{"formula": "Hf2CdSb3 (001) surface", "sg": "No. 115", "xc": "ML-r2SCAN+rVV10", "work function Φ [eV]": 4.65}